According to an ML model of the study of a defect (r2SCAN, against HSE06's band edges), Sm_Ga in La3Ga5O12 (Ia-3d) (remark: further charges may be stable) has a defect formation energy E_f (E_F at midgap, most favorable chemical potentials) of 1.09 eV.
According to ML-r2SCAN with HSE06 band edges, Mo_B in Mg5(BO3)3F (Pnma) (at the allowed chemical potentials that minimize its formation energy) (remark: further charges may be stable) has a defect formation energy E^f for a mid-gap Fermi level of 2.35 eV.
According to ML-r2SCAN+rVV10 with HSE06 band edges, Cs_Cd in CsCdCl3 (Pnma) (at the allowed chemical potentials that minimize its formation energy) (remark: further charges may be stable) has a defect formation energy E^f for a mid-gap Fermi level of 1.53 eV.
According to an ML model of the study of a defect (r2SCAN+rVV10, against HSE06's band edges), F_O in SnO2 (Pbcn) (remark: further charges may be stable) has a defect formation energy E_f (E_F at midgap, most favorable chemical potentials) of -1.26 eV.
According to ML-r2SCAN+rVV10 with HSE06 band edges, H_i in GeSiSe3 (C2/m) (at the allowed chemical potentials that minimize its formation energy) (remark: further charges may be stable) has a defect formation energy E^f for a mid-gap Fermi level of 1.26 eV.
At the ML-r2SCAN+rVV10 with HSE06 band edges level, Sc_Cd in Cu2CdSnTeS3 (Cm) (at the allowed chemical potentials that minimize its formation energy) (remark: further charges may be stable) shows a defect formation energy E^f for a mid-gap Fermi level of 1.04 eV.
At the ML-r2SCAN+rVV10 with HSE06 band edges level, N_Li in Li3LaY2Se6 (C2/m) (at the allowed chemical potentials that minimize its formation energy) (remark: further charges may be stable) shows a defect formation energy E^f for a mid-gap Fermi level of 2.57 eV.
At the ML-r2SCAN+rVV10 with HSE06 band edges level, Mo_Y in CaYCuTeSe2 (Cmcm) (at the allowed chemical potentials that minimize its formation energy) (remark: further charges may be stable) shows a defect formation energy E^f for a mid-gap Fermi level of 1.39 eV.
At the ML-r2SCAN with HSE06 band edges level, F_S in Li4P2S6 (P-3m1) (at the allowed chemical potentials that minimize its formation energy) (remark: further charges may be stable) shows a defect formation energy E^f for a mid-gap Fermi level of 1.38 eV.
At the ML-r2SCAN with HSE06 band edges level, Sb_Mo in BaMo4O8(PO4)2 (I-42m) (at the allowed chemical potentials that minimize its formation energy) (remark: further charges may be stable) shows a defect formation energy E^f for a mid-gap Fermi level of 1.85 eV.
At the ML-r2SCAN with HSE06 band edges level, Se vacancy in MgZn4Se5 (P42/mbc) (in the growth that favours it most) (remark: further charges may be stable) shows a defect formation energy E^f for a mid-gap Fermi level of 1.87 eV.
According to an ML model of the study of a defect (r2SCAN, against HSE06's band edges, with one trapped carrier's self-interaction removed), La_Sr in SrSe3 (Aea2) (remark: further charges may be stable) has a defect formation energy E_f (E_F at midgap, most favorable chemical potentials) of 0.56 eV.
According to ML-r2SCAN with HSE06 band edges, N_Te in BaTe4O9 (C2/c) (at the allowed chemical potentials that minimize its formation energy) (remark: further charges may be stable) has a defect formation energy E^f for a mid-gap Fermi level of 3.13 eV.
At the ML model of the study of a defect (r2SCAN+rVV10, against HSE06's band edges) level, Pd on Ag's site in YAg3P2S8 (C2/c) (remark: further charges may be stable) shows a defect formation energy E_f (E_F at midgap, most favorable chemical potentials) of 0.97 eV.
According to ML-r2SCAN with HSE06 band edges, V_Ca in Sr2CaAl4Ga2O12 (P-1) (at the allowed chemical potentials that minimize its formation energy) (remark: further charges may be stable) has a defect formation energy E^f for a mid-gap Fermi level of 2.50 eV.
According to ML-r2SCAN with HSE06 band edges, Br_O in Zn2SnO4 (Cmmm) (at the allowed chemical potentials that minimize its formation energy) (remark: further charges may be stable) has a defect formation energy E^f for a mid-gap Fermi level of 0.77 eV.